ML-DFT-HSE06 predicts that amorphous Ga37S56Te7 (remark: a learned potential made the glass) has a predicted energy gap excluding band tails of 2.58 eV.

ML-r2SCAN+rVV10 gives a dilute Hf solute in Cr (space group R-3m) a solution energy relative to the elemental solute of 1.10 eV.

ML-r2SCAN with HSE06 band edges predicts that the oxygen vacancy in KLi3H4O4 (space group Pnma, no. 62) (growth conditions giving the lowest defect formation energy) (remark: further charges may be stable) has an energy of defect formation with the Fermi level at the gap centre of 1.54 eV.

ML-r2SCAN+rVV10 gives amorphous SiO2-TiO2-SrO-In2O3 (25.4 mol% TiO2, 15.9 mol% SrO and 5.8 mol% In2O3, balance SiO2) (remark: a learned potential made the glass) an E of 74 GPa.

ML-r2SCAN+rVV10 predicts that Pt2Si (112) [I4/mmm]/V (111) [Im-3m], lattice match 2 (remark: this method failed a lab check) has a work of interfacial separation of 4.57 J/m2.

ML-r2SCAN with HSE06 band edges gives VSb2 on O-terminated diamond(110) (remark: this method failed a lab check) a Schottky barrier Φn of 3.31 eV.

ML-r2SCAN with HSE06 band edges predicts that a film of LaPd5 on β-Ga2O3 (001) (remark: this method failed a lab check) has a Schottky barrier Φn of 0.42 eV.

ML-DFT-r2SCAN gives the amorphous HfSiO4/AuCo interface (remark: a learned potential made the glass; this method failed a lab check) an effective work function of 4.88 eV.

ML-DFT-r2SCAN gives PtIrAl2 (space group Fm-3m) an E_form of -0.94 eV atom⁻¹.

ML-r2SCAN+rVV10 with HSE06 band edges gives a TeO3 (0001) [R-3c]/Ge (111) [Fd-3m] junction a valence band offset Ev(film) − Ev(substrate) of -3.00 eV.

ML-r2SCAN+rVV10 with HSE06 band edges predicts that an Ag2ZnSnS4 (001) [I-42m]/Nb2Se9 (010) [P-1] junction has a valence band offset Ev(film) − Ev(substrate) of 0.16 eV.

ML-r2SCAN+U gives Sr3CuCr2O8 (space group Pmm2) an elastic shear modulus of 80 GPa.

ML-DFT-r2SCAN predicts that a (031) slab of La4Zr3O12 (space group P-1, no. 2) has a surface energy of 0.90 J/m2.

ML-r2SCAN+rVV10 with HSE06 band edges predicts that a Pt (111) [Fm-3m] contact to CaMg2As2 (0001) [P-3m1] (remark: this method failed a lab check) has a Schottky barrier Φn of 0.97 eV.

ML-r2SCAN with HSE06's shift gives amorphous Pb47Te23Bi17W13 oxide (remark: a learned potential made the glass; this method failed a lab check) a predicted optical band gap (Tauc) of 3.33 eV.

ML-DFT-r2SCAN predicts that Na4SeS (space group P4/mmm, no. 123) (temperature: 300) has an average lattice thermal conductivity κL at 300 K without isotope scattering (Boltzmann transport equation, r2SCAN) of 3.6 W/mK.

ML-DFT-r2SCAN predicts that a (31-1) slab of Y4CB (space group C2/m, no. 12) has a work function of 2.98 eV.

ML-DFT-r2SCAN predicts that SrHf2Al3Si2Ir3 (space group Pm, no. 6) has an E_form of -0.87 eV atom⁻¹.

ML-r2SCAN+rVV10 predicts that AlGaN2 (010) [Pmc21] [wurtzite (10-10)]/LaSF (001) [P4/nmm] (remark: this method failed a lab check) has a work of interfacial separation of 1.06 J/m2.

ML-DFT-r2SCAN gives Co2PdTe4 (space group Fd-3m) a ρ(300 K) of 50 μΩ-cm.

ML-DFT-HSE06 predicts that YRe4O10 (space group I4/mmm, no. 139) has a predicted bandgap energy of 0.00 eV.

ML-r2SCAN+rVV10 predicts that Co2B (101) [I4/mcm]/Ge (111) [Fd-3m] (remark: this method failed a lab check) has a work of interfacial separation of 2.93 J/m2.

ML-r2SCAN+U+rVV10 predicts that CrGeWO6 (space group P42nm, no. 102) has an E_form of -2.15 eV atom⁻¹.

ML-DFT-r2SCAN gives HfGe7O16 (space group P2, no. 3) an effective hole mass of 9.1 m₀.

ML-r2SCAN+rVV10 gives Fm-3m Pt(111) on I41/amd TiO2(101) (remark: this method failed a lab check) a work of interfacial separation of 0.91 J/m2.

ML-DFT-r2SCAN gives a (11-21) slab of RbNa3Ag8 (space group P3m1, no. 156) a work function of 3.04 eV.

ML-DFT-r2SCAN predicts that As2Se5 (space group Pbam, no. 55) has an electron effective mass of 0.65 m₀.

an ML model of a dielectric-dependent hybrid + spin-orbit coupling gives β-Al0.5In0.5GaO3/β-In0.25Ga1.75O3 on β-Al1.25Ga0.75O3(001) (remark: this method failed a lab check) a conduction band offset Ec(second layer) − Ec(first layer) of -0.08 eV.

ML-DFT-r2SCAN predicts that KRhGe (space group Cmcm) has an elastic shear modulus of 13.0 GPa.

ML-r2SCAN+rVV10 with HSE06 band edges gives a Nb3Ge (110) [Pm-3n] contact to PbF2 (111) [Fm-3m] (remark: this method failed a lab check) a Schottky barrier Φn of 1.79 eV.

ML-DFT-r2SCAN gives Ca4AlZnTe2Ir (space group C2/m, no. 12) an intraband plasma frequency of 2.15 eV.

ML-DFT-r2SCAN predicts that a (010) slab of Cu2PdO2S (space group Imm2, no. 44) has a work function of 5.61 eV.